Output of a DFT surrogate for materials that may not exist.

## Al4Si3O12 in No. 1, (110) surface plane, from the bulk band edges
ML-hybrid DFT (HSE06) results
ionization potential (IP): 8.96 eV

## Lu2PC in No. 166
ML-DFT-PBEsol results
formation enthalpy: -0.81 eV/atom

## β-Al0.25In0.25Ga1.5O3/β-Al1.5In0.5O3 on β-Al0.5In0.5GaO3(010)
an ML model of a dielectric-dependent hybrid + SOC results
remark: this method failed a lab check
valence band step from the second layer to the first layer: 0.28 eV

## Cu2GaSnFe4 in No. 121
ML-r2SCAN+rVV10 results
bulk modulus B0: 138 GPa

## YAu4In in No. 65, (010) surface plane
ML-DFT (r2SCAN) results
E_vac − EF: 4.37 eV

## SmNiGa2 in No. 63
ML-DFT (r2SCAN) results
modulus of rigidity: 52 GPa

## CaUTeO6 in No. 163
ML-DFT (r2SCAN) results
electron effective mass: 31 m0

## YVPt2Sn2 in No. 31, 300 K
ML-DFT (r2SCAN) results
isotopically pure lattice thermal conductivity: 5.9 W/mK

## non-crystalline In11S11Se78
ML-r2SCAN+rVV10 results
remark: a learned potential made the glass
energy of formation from the elements: -0.07 eV/atom

## Cu3S4 in C2/m, neutral S vacancy, S-rich
ML-DFT (r2SCAN) results
E_form: 0.62 eV

## HfRu2PdIn2 in No. 123
ML-DFT (r2SCAN) results
bulk modulus B0: 173 GPa

## amorphous Fe70B16Mg14
ML-DFT (r2SCAN) results
remark: a learned potential made the glass; the modulus is about 15% above a fully relaxed glass's
Young's modulus: 131 GPa

## BaTh(SbO4)2 in C2/c
ML-DFT (r2SCAN) results
modulus of rigidity: 46.4 GPa

## AgScS2 in No. 227
ML-DFT (r2SCAN) results
modulus of rigidity: 26.1 GPa

## I4/m Nb5Se4(100) on Imma MgB7(010)
ML-r2SCAN+rVV10 results
remark: this method failed a lab check
work of separation: 1.25 J/m²

## La4RhSi in No. 12
ML-DFT (r2SCAN) results
bulk modulus B0: 34.6 GPa